Surrogate-model predictions

At the ML-r²SCAN+rVV10 level, the ruthenium aluminide (110) (Pm-3m)/trinickel phosphide (110) (I-4) interface shows a work of interfacial separation of 3.55 J/m2.

At the ML-r²SCAN+rVV10 level, Pt3Sn(111) on SrHfO3(001) (orthorhombic perovskite structure) (remark: this method failed a lab check: a work of adhesion's change between two substrates) shows a work of separation (WoS) of 1.16 J/m2.

At the ML-r²SCAN+rVV10 level, the Pd4Se (100) (P-421c)/aluminum carbide (0001) (R-3m) interface (remark: this method failed a lab check: work of separation) shows a work of interfacial separation of 2.3 J/m2.

At the ML-r²SCAN+rVV10 level, Pm-3n W(110) on P4/nmm InBi(102) shows a work of interfacial separation of 2.7 J/m2.

At the ML-r²SCAN+rVV10 level, the AuSn (10-11) (P63/mmc)/rhenium (10-10) (P63/mmc) interface shows a work of interfacial separation of 2.82 J/m2.

According to ML-r²SCAN+rVV10, P63/mmc BN(0001) on P-3m1 CaMg2N2(0001) has a work of interfacial separation of 0.37 J/m2.

According to ML-r²SCAN+rVV10, the cobalt (111) (Fm-3m)/rubidium hexachlorotellurate (111) (Fm-3m) interface (remark: this method failed a lab check: work of separation) has a work of interfacial separation of 0.76 J/m2.

At the ML-r²SCAN+rVV10 level, the V6Si5 (010) (Ibam)/Ga4GeO8 (001) (C2/m) interface (remark: this method failed a lab check: work of separation) shows a work of interfacial separation of 2.32 J/m2.

At the ML-r²SCAN+rVV10 level, I41/amd MoB(001) on P63/mmc Co(10-11) shows a work of interfacial separation of 5.36 J/m2.

At the ML-r²SCAN+rVV10 level, the pentamolybdenum trisilicide (110) (I4/mcm)/Pt3Si (110) (C2/m) interface shows a work of interfacial separation of 4.12 J/m2.

According to ML-r²SCAN+rVV10, F-43m AlP(110) on Pnma Sb2S3(100) has a work of interfacial separation of 0.49 J/m2.

At the ML-r²SCAN+rVV10 level, the neodymium phosphate (001) (P21/c)/scandium oxysulfide (0001) (P63/mmc) interface shows a work of interfacial separation of 0.97 J/m2.

At the ML-r²SCAN+rVV10 level, Im-3m W(110) on P6/mmm YB2(11-20) shows a work of interfacial separation of 3.88 J/m2.

At the ML-r²SCAN+rVV10 level, the rhodium (111) (Fm-3m)/molybdenum ditelluride (001) (P21/m) interface shows a work of interfacial separation of 1.8 J/m2.

At the ML-r²SCAN+rVV10 level, P4/mmm TlAlF4(001) on Fm-3m KI(110) shows a work of interfacial separation of 0.21 J/m2.

At the ML-r²SCAN+rVV10 level, the ZrRu (110) (Pm-3m)/barium molybdate (101) (I41/a) interface (remark: this method failed a lab check: work of separation) shows a work of interfacial separation of 1.1 J/m2.